Estimated by a model fitted to DFT

## bixbyite In2O3 (Ia-3), Sb on In's site next to interstitial N
estimated HSE06 results
remark: shallow levels aren't counted
CBM-referenced depth of ε(+4/+3): 2.1 eV

## rock-salt MgO, interstitial Co next to interstitial Li
ML-predicted HSE06 results
remark: shallow levels aren't counted
energy of the +1/0 transition below the conduction band bottom: 1.05 eV

## theta-Al2O3, complex of a single Ag atom replacing Al and substitutional Zr on the Al site at nearest-neighbour separation
ML-predicted HSE06 results
remark: shallow levels aren't counted
CBM-referenced depth of ε(0/-1): 4.78 eV

## β-Ga2O3, complex of a single F interstitial and the Mg_Ga substitutional defect at nearest-neighbour separation
surrogate HSE06 results
remark: shallow levels aren't counted
CBM-referenced depth of ε(+1/0): 3.69 eV

## monoclinic ZrO2, complex of a Zr vacancy and a F interstitial
estimated HSE06 results
remark: shallow levels aren't counted
transition level below conduction band (-1/-3): 3.09 eV

## Hf0.5Zr0.5O2 in hafnia's polar orthorhombic form, with Hf and Zr in alternate (001) planes, Be_Hf-Hf_i complex
ML-HSE06 results
remark: shallow levels aren't counted
-1/-2 transition level relative to the CBM (downward): 0.52 eV

## bixbyite Y2O3, nearest-neighbour configuration of substitutional Zn on the Y site and the Ti_Y substitutional defect
ML-predicted HSE06 results
remark: shallow levels aren't counted
E_C − ε(-2/-3): 0.21 eV

## 2H-WS2 (P63/mmc), H_i defect paired with the Ca-on-W substitution at nearest-neighbour distance
ML-estimated HSE06 results
remark: shallow levels aren't counted
CBM-referenced depth of ε(0/-1): 1.32 eV

## cubic GaP, F_i-Li_i complex
ML-HSE06 results
remark: shallow levels aren't counted
transition level below conduction band (+2/0): 2.21 eV

## baddeleyite-type HfO2, Lu_Hf-O_i pair
ML-HSE06 results
remark: shallow levels aren't counted
CBM-referenced depth of ε(-1/-3): 2.99 eV

## zinc-blende BAs, nearest-neighbor pair of a boron vacancy and indium substituting for boron
surrogate HSE06 results
remark: shallow levels aren't counted
transition level below conduction band (-1/-2): 0.59 eV

## 4H-silicon carbide (P63mc), complex formed by vanadium incorporated on the C sublattice and a Co interstitial defect
surrogate HSE06 results
remark: shallow levels aren't counted
(0/+1) level's depth below the conduction band minimum: 1.14 eV